Machine-learning estimates, not calculations

We ran ML-predicted r2SCAN+rVV10 on a film of PrBr$_{3}$(10-10) on Te$_{4}$O$_{9}$(0001) and found that its work of separation W$_{sep}$ is 0.22 J m⁻².
We ran ML-predicted r2SCAN+rVV10 on a film of Ir$_{2}$P(110) on Si(100) (remark: this method failed a lab check: work of separation) and found that its work of separation W$_{sep}$ is 3.76 J m⁻².